compound	space group	theory	total infrared intensity [km/mol]
Ba7 Bi1 O18 Sc6	No. 148	ML-r2SCAN and HSE06	29430
Al4 F1 K5 O16 Si4	No. 82	ML-r2SCAN	17119